Learned estimates of DFT results for possibly hypothetical materials (not first-principles results):

[ML-RPBE] Ag4HfTiSe6 (0001) (P3, No. 143): adsorption energy of H by RPBE = 0.86 eV
[ML-r2SCAN meta-GGA] Ra2Sr4H3Br6F3 (P4/nmm, No. 129): hole mass = 3.5 m_e
[ML-r2SCAN with HSE06 band edges] LaPt2/GaN(0001) contact (remark: this method failed a lab check): electron barrier = 1.08 eV
[ML-r2SCAN+rVV10] amorphous In82Sn14Mg4 oxide (remark: a learned potential made the glass): formation energy = -1.81 eV/atom
[ML-r2SCAN+rVV10] Sc9H5C2Se3Cl22 (P-1, No. 2): mean electron mass = 12.2 m_e
[ML-RPBE] Hf5Sc3N2 (10-14) (R-3m, No. 166): adsorption energy of C by RPBE = -0.10 eV
[ML-HSE06+SOC] Al0.375Ga0.625As/GaAs0.8125Sb0.1875 on GaAs(001) (remark: this method failed a lab check): electron barrier from the first layer into the second = -0.30 eV
[ML-r2SCAN meta-GGA] Ag4CuF7 (C2/m, No. 12): predicted band gap = 0.00 eV
[ML-RPBE] Ni2PtRh6 (Immm), (010) surface: adsorption energy of CO by RPBE = -1.71 eV
[ML-r2SCAN meta-GGA] amorphous In0.22Ge0.32Te0.27Se0.19 (remark: a learned potential made the glass): static dielectric constant = 27.6
[ML-r2SCAN meta-GGA] SrAuSn2 (Cmcm, No. 63): bulk modulus = 55 GPa
[ML-r2SCAN with HSE06 band edges] V2Ga5/BeTe(001) contact (remark: this method failed a lab check): electron barrier = 1.69 eV
[ML-r2SCAN meta-GGA] AlFe/a-HfO2 (remark: a learned potential made the glass; this method failed a lab check): effective work function = 3.51 eV
[ML-r2SCAN meta-GGA] Pd3Sn (Pnma, No. 62), single Pd ↔ Sn site swap, charge: 0: energy to exchange two nearby atoms = 1.94 eV
[ML-r2SCAN meta-GGA] Cs2PdS (P63/mmc, No. 194): shear modulus = 7.4 GPa
[ML-HSE06 hybrid DFT] K4PbO4 (P-1, No. 2), strontium at the potassium position (remark: further charges may be stable): transition level above valence band (+1/0) = 2.95 eV
[ML-r2SCAN meta-GGA] ruthenium metal (Ru) (P63/mmc, No. 194), Ti as a dilute alloying solute: heat of solution from its element = -1.09 eV
[ML-r2SCAN with HSE06 band edges] Be2GaPN4 (I-4, No. 82), iron in an interstitial position, in the growth that favours it most (remark: further charges may be stable): formation energy with Fermi level in mid gap = 6.31 eV
[ML-r2SCAN meta-GGA] Tb3MnO7 (P-1, No. 2): hole mass = 4.1 m_e
[ML-r2SCAN+rVV10] K3LiGe2Se6 (Cc, No. 9): mean electron mass = 1.03 m_e
[ML-r2SCAN+rVV10 with HSE06 band edges] Cd2PF2 (P21/c, No. 14), cadmium vacancy, in the growth that favours it most (remark: further charges may be stable): formation energy with Fermi level in mid gap = 1.03 eV
[ML-r2SCAN+rVV10] YPt3(111) (Pm-3m)/Ga(001) (Cmce) (remark: this method failed a lab check): work of separation = 3.03 J/m²
[ML-r2SCAN meta-GGA] Tl4GeO4 (101) (I-4, No. 82): surface energy = 0.18 J/m2
[ML-r2SCAN+rVV10] C24H12 (P21/c): hole mass = 2.89 m_e